an Immm Na2PtO2(011)/F-43m boron nitride (100) junction was studied in ML-r2SCAN+rVV10 with HSE06 band edges, where its valence offset (film less substrate) equals -0.5 eV.
Within ML-r2SCAN+rVV10 with HSE06 band edges, P-3m1 ZrS2(0001) on I41/amd YVO4(110) is found to have a valence offset (film less substrate) of 2.0 eV.
a F-43m ScPdSb(110)/Fd-3m zinc aluminate (100) junction was studied in ML-r2SCAN+rVV10 with HSE06 band edges, where its valence offset (film less substrate) equals 4.1 eV.
P21/m TiS3(001) on I-42d CuGaS2(101), fit 2 was studied in ML-r2SCAN+rVV10 with HSE06 band edges, where its valence offset (film less substrate) equals -0.1 eV.
Within ML-r2SCAN+rVV10 with HSE06 band edges, a Cmcm tin selenide (010)/Fm-3m germanium telluride (100) junction, lattice match 2 is found to have a valence offset (film less substrate) of -0.3 eV.
Within ML-r2SCAN+rVV10 with HSE06 band edges, F-43m CdS(110) on Fd-3m Si(100), fit 3 is found to have a valence offset (film less substrate) of -1.4 eV.
a Fddd RuAl2(111)/Fd-3m silicon(111) junction was studied in ML-r2SCAN+rVV10 with HSE06 band edges, where its valence offset (film less substrate) equals 0.8 eV.
a C2/m arsenic telluride (100)/P4/nmm thulium oxyiodide (001) junction, lattice match 2 was studied in ML-r2SCAN+rVV10 with HSE06 band edges (remark: 4f levels left out), where its valence offset (film less substrate) equals 1.8 eV.
Within ML-r2SCAN+rVV10 with HSE06 band edges, P42/mnm MgF2(100) on I-4 ZnIn2Se4(100) is found to have a valence offset (film less substrate) of -4.8 eV.
F-43m SiGe(110) on I-42d ZnSnAs2(110) was studied in ML-r2SCAN+rVV10 with HSE06 band edges, where its valence offset (film less substrate) equals 0.3 eV.
a P4/nmm bismuth oxychloride (001)/Fddd scandium(III) selenide (001) junction, lattice match 2 was studied in ML-r2SCAN+rVV10 with HSE06 band edges, where its valence offset (film less substrate) equals -3.2 eV.
Within ML-r2SCAN+rVV10 with HSE06 band edges, an I4_1/amd yttrium orthovanadate (110)/P6_3/mmc sodium phosphide (0001) junction is found to have a valence offset (film less substrate) of -4.0 eV.